Surrogate-model predictions

ML-estimated r2SCAN+rVV10 predicts that rhombohedral Zr3O(11-23) deposited on hexagonal PtSn(10-11) has a W_sep of 3.56 J m-2.
ML-estimated r2SCAN+rVV10 predicts that I4/m Zr5Te4(110) on P4/nmm CuMnAs(001) has a W_sep of 1.63 J m-2.
ML-estimated r2SCAN+rVV10 predicts that tetragonal K2UO4(001) deposited on hexagonal SrAs(10-10) has a W_sep of 0.45 J m-2.
ML-estimated r2SCAN+rVV10 gives Sr(111) on B-ended NbB2(0001) (aluminium diboride structure) (remark: this method has passed no lab check, and failed one on pairs that react) a W_sep of 2.82 J m-2.
ML-estimated r2SCAN+rVV10 gives Pna21 CdP2(100) on Fm-3m Na2Te(110) a W_sep of 0.64 J m-2.
ML-estimated r2SCAN+rVV10 gives tetragonal TiAl(101) deposited on orthorhombic Si2CN4(100) (remark: this method failed a lab check: work of separation) a W_sep of 2.01 J m-2.
ML-estimated r2SCAN+rVV10 gives Pb(001) on MoB(110) (α-MoB structure) (remark: this method has passed no lab check, and failed one on pairs that react) a W_sep of 1.63 J m-2.
ML-estimated r2SCAN+rVV10 gives P42/mnm IrO2(110) on Fm-3m KBr(110) (remark: this method failed a lab check: work of separation) a W_sep of 1.14 J m-2.
ML-estimated r2SCAN+rVV10 gives cubic Nb(110) deposited on tetragonal Ir3Si(101) a W_sep of 5.66 J m-2.
ML-estimated r2SCAN+rVV10 predicts that orthorhombic Bi2SiO5(100) deposited on orthorhombic Ca2SiO4(010) has a W_sep of 1.73 J m-2.
ML-estimated r2SCAN+rVV10 gives cubic RuSi(110) deposited on monoclinic ZrMo2O8(001) a W_sep of 1.18 J m-2.
ML-estimated r2SCAN+rVV10 gives Pm-3m PrB6(111) on Pm-3m TmTl(110) a W_sep of 1.94 J m-2.
ML-estimated r2SCAN+rVV10 gives trigonal TiSe2(0001) deposited on hexagonal Dy(10-11) a W_sep of 2.53 J m-2.
ML-estimated r2SCAN+rVV10 predicts that cubic Ge(100) deposited on cubic RbGeI3(110) has a W_sep of 0.56 J m-2.
ML-estimated r2SCAN+rVV10 predicts that Sc(0001) on NaTaO3(120) (remark: this method failed a lab check: a work of adhesion's change between two substrates) has a W_sep of 2.42 J m-2.
ML-estimated r2SCAN+rVV10 gives Im-3m Ir3Ge7(100) on C2/m CuAl(001) a W_sep of 2.75 J m-2.
ML-estimated r2SCAN+rVV10 gives hexagonal Pm(0001) deposited on cubic Ni(100) a W_sep of 3.8 J m-2.
ML-estimated r2SCAN+rVV10 gives cubic Pd(100) deposited on tetragonal ZrH2(101) a W_sep of 3.77 J m-2.
ML-estimated r2SCAN+rVV10 gives cubic TaN(100) deposited on rhombohedral SnSb2Te4(0001) (remark: this method failed a lab check: work of separation) a W_sep of 0.93 J m-2.
ML-estimated r2SCAN+rVV10 gives orthorhombic Mo2C(111) deposited on cubic NbC(100) a W_sep of 3.37 J m-2.
ML-estimated r2SCAN+rVV10 predicts that TiO2(112) [I41/amd] deposited on tetragonal LaCuOS(001) has a W_sep of 0.8 J m-2.
ML-estimated r2SCAN+rVV10 predicts that cubic Mo3Al2C(100) deposited on tetragonal BaS3(001) (remark: this method failed a lab check: work of separation) has a W_sep of 2.7 J m-2.
ML-estimated r2SCAN+rVV10 predicts that cubic TbZn(111) deposited on orthorhombic Al4CO4(110) (remark: this method failed a lab check: work of separation) has a W_sep of 2.19 J m-2.
ML-estimated r2SCAN+rVV10 predicts that tetragonal TbVO4(110) deposited on rhombohedral Y6WO12(01-12) has a W_sep of 1.78 J m-2.